Ca2SrSi2O7 [#14] by ML-r2SCAN -> static dielectric constant 10.7
SrCaNiF6 [Cm] by ML-r2SCAN+U and HSE06 -> static dielectric constant 7.9
Mg3MoO6 [R3] by ML-r2SCAN+U -> static dielectric constant 17.3
SrCu3W4O16 [I41/a] by ML-r2SCANh -> static dielectric constant 11.2
K6P4O10·4H2O [#2] by ML-r2SCAN -> static dielectric constant 6.21
K3La3Si3Se4S8 [#42] by ML-r2SCAN -> static dielectric constant 11.5
Mn5Cr3O16 [Cm] by ML-r2SCAN+U, with HSE06's ε∞ -> static dielectric constant 15.5
Sr5Mo2C7 [#2] by ML-r2SCAN -> static dielectric constant 17.3